Output of a DFT surrogate

| Compound | Space group | Method | Remark | Estimated E_gap [eV] |
|---|---|---|---|---|
| Zn4HgSe4S | Imm2, No. 44 | ML-DFT-r2SCAN | - | 1.28 |
| Cu6V3Al4O14 | P-31m, No. 162 | ML-DFT-r2SCAN | - | 0.00 |
| VMnN2 | P6_3/mmc, No. 194 | ML-DFT-r2SCAN | - | 0.00 |
| LaSm3O6 | Cm | ML-r2SCANh | 4f levels left out | 5.00 |